These calculated values have been blurred a little, so none is exact.

The binding energy (positive if they attract) (Fermi level at the conduction band's bottom) obtained with approximate HSE for Si-site C neighboring a Cu interstitial defect in α-quartz SiO<sub>2</sub> (P3<sub>2</sub>21) (remark: C_Si–Cu_i(-3) can rearrange into a lower defect; the host may rearrange around C_Si–Cu_i(-3); some electrons of C_Si–Cu_i(-3) may be the host's own; C_Si–Cu_i(-3) may not be converged; C_Si–Cu_i can rearrange into a lower defect; some electrons of C_Si(-2) may be the host's own; the host may rearrange around C_Si(-2); the host may rearrange around Cu_i(-1)) is about 1.7 eV.
With exchange and correlation described by approximate r²SCAN, the binding energy (positive if they attract) (Zn_Ga(-1) + Zn_Ga(-1) → Zn_Ga–Zn_Ga(-2)) for Ga-site Zn neighboring Ga-site Zn in GaSb is about 0.03 eV.
Going by approximate r²SCAN, the binding energy (positive if they attract) (As_Si(+1) + Ga_Si(-1) → As_Si–Ga_Si(0)) for Si-site As neighboring Si-site Ga in zincblende Si<sub>0.5</sub>Ge<sub>0.5</sub> (long-range-ordered alloy) (remark: As_Si–Ga_Si(0) can rearrange into a lower defect) should be about 0.63 eV.
The predicted binding energy (positive if they attract) (Fermi level at the conduction band's bottom) for Mo-site Nb neighboring S-site O in molybdenite (MoS<sub>2</sub>) (P6<sub>3</sub>/mmc), using approximate HSE, is about -0.07 eV.
Here the binding energy (positive if they attract) (Fermi level at the valence band's top) for a substitutional B atom neighboring a substitutional In atom in Si is given by approximate HSE as about 0.48 eV.
We report the approximate r²SCAN binding energy (positive if they attract) (F_O(+1) + Y_Hf(0) → F_O–Y_Hf(+1)) for F on O's site next to Y on Hf's site in HfO2 (Pca21) as 0.23 eV.
The approximate PBE0 number for the binding energy (positive if they attract) (S_O(+1) + S_O(+1) → S_O–S_O(+2)) of O-site S neighboring O-site S in alpha-quartz SiO<sub>2</sub> is about 0.89 eV.
This section concerns N on O's site next to Nb on Zr's site in monoclinic ZrO2 (P21/c), whose binding energy (positive if they attract) (N_O(-1) + Nb_Zr(+1) → N_O–Nb_Zr(0)) in approximate PBE0 is about 0.48 eV.
